amorphous 87.6TiO2·12.4B2O3 by ML-r2SCAN+rVV10 (remark: a learned potential made the glass) -> formation energy E_f -3.1 eV per atom
amorphous Si79Ba21 oxide by ML-r2SCAN+rVV10 (remark: a learned potential made the glass) -> formation energy E_f -3.1 eV per atom
Fe78Cr6P16 metallic glass by ML-r²SCAN (remark: a learned potential made the glass) -> formation energy E_f 0.0 eV per atom
amorphous Zr46Fe38Mg16 oxide by ML-r2SCAN+rVV10 (remark: a learned potential made the glass) -> formation energy E_f -3.1 eV per atom